Estimates, from a fitted model

# ML-estimated direct gap [eV]; ML-estimated volume per atom [Å³]; ML-estimated Young's modulus [GPa]; ML-estimated rigidity modulus [GPa]; ML-estimated enthalpy of formation [eV per atom]
AuBr₄Li is 1.81 27.6 17.0 6.5 -0.71
Cs2AgInBr2.36I3.64 is 1.90 39.2 19.9 7.6 -1.19
Ge₂O₃ is 4.43 13.93 70 28.9 -1.78
rhombohedral Bi₂Te₀.₂₈Se₂.₇₂ (No. 166) is 0.36 28.9 52 20.7 -0.28
Ca₇Ge₃O₁₃ is 5.68 14.26 119 46.7 -2.94
Rb₂Sb₄Se₇ is 1.53 31.0 25.8 10.2 -0.55
rhombohedral BiNbO₆Sr₂ (No. 148) is 3.27 14.68 135 51 -2.68
Ba₂O₇S₂ is 8.07 15.05 55 22.6 -2.56